Surrogate-model predictions

monoclinic HfO2, substitutional tin on the hafnium sublattice next to tellurium replacing an oxygen atom by estimated HSE06 (remark: shallow levels aren't counted) -> location of ε(+2/0) above the valence band edge 1.89 eV